Values estimated by a neural network for possibly hypothetical materials (not first-principles results):

ML-r²SCAN+rVV10 run on Fm-3m Rh(100) on I4/mmm Nd2O2Te(103) (remark: this method failed a lab check) finished: W_sep = 1.98 J/m^2
ML-r²SCAN+rVV10 run on AuSn(10-10) on top of AlN(0001)B, lattice match 2 (remark: this method failed a lab check) finished: W_sep = 1.76 J/m^2
ML-r²SCAN+rVV10 run on Cr3Si(100) on top of ZnF2(100) (remark: this method failed a lab check) finished: W_sep = 1.77 J/m^2
ML-r²SCAN+rVV10 run on Ni3Sn4(001) on top of hexagonal Si3N4(10-10) (remark: this method failed a lab check) finished: W_sep = 2.03 J/m^2